{"compound": "C₁₀H₆Cd₂O₁₀", "space_group": "C2/c", "method": "ML-r²SCAN+rVV10", "formation enthalpy [eV/atom]": -0.82}
{"compound": "CoPdZn₂", "space_group": "Fm3̄m", "method": "ML-DFT (r2SCAN)", "formation enthalpy [eV/atom]": -0.25}
{"compound": "Ca12Co3InAl4Zr8Si4O48", "space_group": "C2", "method": "ML-r²SCAN+U", "formation enthalpy [eV/atom]": -3.27}
{"compound": "CaGa5O8", "space_group": "F-43m", "method": "ML-DFT (r2SCAN)", "formation enthalpy [eV/atom]": -2.08}